# A fitted model's guesses for known or invented materials

[ML-r²SCAN+U] orthorhombic Ga3MoO7 (C2221, orthorhombic): distance to the next valence band of its spin = 0.037 eV
[ML-r²SCAN+U+rVV10] monoclinic RbPbIrCl6 (C2, monoclinic): distance to the next valence band of its spin = 0.074 eV